Values estimated by a neural network for materials that may not exist

When Cl5DyK2 (space group Cm) is calculated with ML-r2SCAN+rVV10, the formation energy per atom is -2.53 eV atom⁻¹.
We ran ML-PBEsol on B2InN11Nb2Sc4Ti6 (space group Imm2) and found that its formation energy per atom is -1.68 eV atom⁻¹.
We ran ML-HSE06 on O9OsSr2Ti6Zn (space group Cmm2) and found that its formation energy per atom is -2.59 eV atom⁻¹.
We ran ML-r2SCAN+rVV10 on Cl4Cs2F2Nb (space group C2/m) and found that its formation energy per atom is -2.49 eV atom⁻¹.
We ran ML-r2SCAN on AgLaNiTi (space group Amm2) and found that its formation energy per atom is -0.14 eV atom⁻¹.
When Al2CaO4 (space group P2/c) is calculated with ML-r2SCAN, the formation energy per atom is -3.29 eV atom⁻¹.
When C2N3P2Si (space group P2/m) is calculated with ML-r2SCAN, the formation energy per atom is -0.19 eV atom⁻¹.
When TcV2N3 (space group Cm) is calculated with ML-r2SCAN, the formation energy per atom is -0.85 eV atom⁻¹.
When Mo4N2H (space group I-4m2) is calculated with ML-r2SCAN, the formation energy per atom is -0.30 eV atom⁻¹.
We ran ML-r2SCAN on Cu2Fe7Hf9MgRh7Zr7 (space group F-43m) and found that its formation energy per atom is -0.45 eV atom⁻¹.
We ran ML-r2SCAN on Al3S8 (space group R-3) and found that its formation energy per atom is -0.70 eV atom⁻¹.
When C8MgN8ScSi14 (space group Pm) is calculated with ML-r2SCAN, the formation energy per atom is -0.73 eV atom⁻¹.
When CoFe3Ge3O12Sn (space group P63mc) is calculated with ML-HSE06, the formation energy per atom is -1.63 eV atom⁻¹.
We ran ML-r2SCAN on Y2Au3O (space group Pmm2) and found that its formation energy per atom is -1.53 eV atom⁻¹.
We ran ML-r2SCAN on Ti6PdSb (space group Pm-3) and found that its formation energy per atom is -0.38 eV atom⁻¹.
We ran ML-r2SCAN on AcCa3Cu6Sb7Y2 (space group P-1) and found that its formation energy per atom is -0.83 eV atom⁻¹.